# Learned estimates of DFT results for known or invented materials (not first-principles results)

According to ML-r2SCAN+rVV10, NH4ZnCl3 (Pnma) has a hole mass of 3.4 m₀.
At the ML-r2SCAN+U level, Sr₃Ti₂MoO₉ (Cm) shows a hole mass of 2.77 m₀.
According to ML-r2SCAN+rVV10, TlMg2AlTe4 (P42mc) has a hole mass of 0.74 m₀.
According to ML-r2SCAN+rVV10, Fr₂RbSbBr₆ (Fm3̄m) has a hole mass of 2.58 m₀.